Within ML-DFT-r2SCAN, B1 Ca3 N2 Si2 Ti3 (space group Pmmm) is found to have an E_coh per atom of 5.11 eV/atom.

Within ML-r²SCAN+rVV10, Cu1 F1 H1 O1 (space group Pbca) is found to have an E_coh per atom of 3.85 eV/atom.

Bi8 O40 Ti20 Y1 (space group Pc) was studied in ML-DFT-r2SCAN, where its E_coh per atom equals 6.15 eV/atom.

Within ML-DFT-r2SCAN, Co1 Ge1 N3 (space group C2/c) is found to have an E_coh per atom of 4.44 eV/atom.